Estimated by a model fitted to DFT

According to surrogate DFT-HSE06, Be on Al's site next to Sn on Al's site in θ-Al2O3 (C2/m) has an E$_b$ for $\mathrm{Be_{Al}}^{-}$ + $\mathrm{Sn_{Al}}^{+}$ → ($\mathrm{Be_{Al}}$-$\mathrm{Sn_{Al}}$)$^{0}$ (> 0 is attractive) of 0.68 eV.
At the ML-estimated DFT-HSE06 level, Fe on Ga's site next to interstitial C in wurtzite GaN (P63mc) shows an E$_b$ for $\mathrm{Fe_{Ga}}^{0}$ + $\mathrm{C_{i}}^{0}$ → ($\mathrm{Fe_{Ga}}$-$\mathrm{C_{i}}$)$^{0}$ (> 0 is attractive) of 0.96 eV.
At the estimated DFT-HSE06 level, $\mathrm{Na_{i}}$-$\mathrm{Ag_{Hf}}$ in monoclinic hafnium(IV) oxide (P2$_1$/c, #14) shows an E$_b$ for $\mathrm{Ag_{Hf}}^{3-}$ + $\mathrm{Na_{i}}^{+}$ → ($\mathrm{Ag_{Hf}}$-$\mathrm{Na_{i}}$)$^{2-}$ (> 0 is attractive) of 1.59 eV.
According to ML-DFT-HSE06, $\mathrm{Mg_{Al}}$-$\mathrm{As_{N}}$ in wurtzite aluminium nitride has an E$_b$ for $\mathrm{As_{N}}^{3+}$ + $\mathrm{Mg_{Al}}^{0}$ → ($\mathrm{As_{N}}$-$\mathrm{Mg_{Al}}$)$^{3+}$ (> 0 is attractive) of 2.3 eV.